Approximate values from a learned model for materials that may not exist (not calculations)

ML-r2SCAN+rVV10 predicts that glassy Hf₀.₄₄Ge₀.₄₂B₀.₁₄O₁.₉₃ (remark: a learned potential made the glass) has an energy of formation from the elements of -2.7 eV per atom. ML-r2SCAN+rVV10 gives amorphous Zn52Si35W13 oxide (remark: a learned potential made the glass) an energy of formation from the elements of -2.3 eV per atom. ML-r²SCAN gives melt-quenched amorphous B₁₁Co₃₈Ni₃₃Si₁₈ (remark: a learned potential made the glass) an energy of formation from the elements of -0.1 eV per atom. ML-r2SCAN+rVV10 gives amorphous Zr51C39Si7Nb3 oxide (remark: a learned potential made the glass) an energy of formation from the elements of -3.0 eV per atom.